Machine-learning estimates, not calculations

- HfO2 (Pca21), Ba occupying one Hf site paired with one Sr atom in place of a host Hf atom at nearest-neighbour distance: estimated HSE06 binding energy (positive if they attract) (Fermi level at the conduction band's bottom) -0.32 eV